Cu9Mn2Y (#141) by ML-DFT-r2SCAN → cohesive energy 3.89 eV atom⁻¹